Machine-learning estimates, not calculations

Task: estimate the estimated r2SCAN+rVV10 result for Fm-3m HfC(100) on Pna21 CdP2(100) (remark: this method failed a lab check: work of separation).
Answer: W_sep 1 J/m^2

Q: What does estimated r2SCAN+rVV10 give for tetragonal AcOBr(001) grown on rhombohedral AgInO2(01-12)?
A: The W_sep is 0.4 J/m^2.

Q: What does estimated r2SCAN+rVV10 give for Pnma Ru2Si(001) on Pmmn Cu3Al(001)?
A: The W_sep is 4 J/m^2.

Q: What does estimated r2SCAN+rVV10 give for In(101) on Ti2N(111) (anti-rutile structure) (remark: this method has passed no lab check, and failed one on pairs that react)?
A: The W_sep is 1.9 J/m^2.

Q: What does estimated r2SCAN+rVV10 give for NaCl-type NdTe(100) grown on rhombohedral Bi(01-15)?
A: The W_sep is 0.7 J/m^2.

Q: What does estimated r2SCAN+rVV10 give for Pt(001) on Al2O3(11−20) (corundum structure) (remark: this method failed a lab check: a work of adhesion's change between two substrates)?
A: The W_sep is 1.4 J/m^2.

Task: estimate the estimated r2SCAN+rVV10 result for face-centered cubic Ag(100) grown on cubic Co2MnSi(111).
Answer: W_sep 2.7 J/m^2

Task: estimate the estimated r2SCAN+rVV10 result for hexagonal Nb2AlC(0001) grown on hexagonal CuS(0001).
Answer: W_sep 4.8 J/m^2

Task: estimate the estimated r2SCAN+rVV10 result for MAX-phase Ti2AlN(0001) grown on L12 NbRh3(110).
Answer: W_sep 5.3 J/m^2

Task: estimate the estimated r2SCAN+rVV10 result for trigonal NiTe2(0001) grown on cubic NaCl(110) (remark: this method failed a lab check: work of separation).
Answer: W_sep 0.2 J/m^2

Task: estimate the estimated r2SCAN+rVV10 result for orthorhombic PtGe(001) grown on orthorhombic Cr3C2(100).
Answer: W_sep 3.1 J/m^2

Task: estimate the estimated r2SCAN+rVV10 result for cubic ZrN(100) grown on hexagonal WS2(0001) (remark: this method failed a lab check: work of separation).
Answer: W_sep 1 J/m^2